Learned estimates of DFT results for real and hypothetical materials (not simulated directly):

We ran ML-r2SCAN on W2PC in P-6m2 and found that its shear modulus is 199 GPa. When a cubic NbC (100)/monoclinic BiVO4 (010) stack is calculated with ML-r²SCAN+rVV10 with HSE06 band edges (remark: this method failed a lab check), the electron barrier is 0.23 eV. We ran ML-r2SCAN on triclinic Mg2ZrNiO6 in No. 2 and found that its energy of formation is -2.50 eV/atom. When cubic LiAg3HfS4 in No. 215 is calculated with ML-r²SCAN+rVV10, the mean electron mass is 0.35 m_e. When tetragonal NaInPo2 in No. 140 is calculated with ML-r²SCAN+rVV10, the mean electron mass is 0.198 m_e. We ran ML-r²SCAN+U on triclinic Rb2CsNiF6 in No. 2 and found that its hole mass is 8.4 m_e. When a trigonal HfPt2P2(10-11) slab in No. 164 is calculated with an ML model of the study of adsorption in HSE06+D4 (starting from r²SCAN's structures), the adsorption energy of CO by HSE06+D4 is -1.13 eV. When a vacancy on the Cr sublattice in triclinic Cr3(PO4)2 in No. 2 (in the growth that favours it most) is calculated with ML-r²SCAN with HSE06 band edges (remark: further charges may be stable), the formation energy with Fermi level in mid gap is 0.41 eV.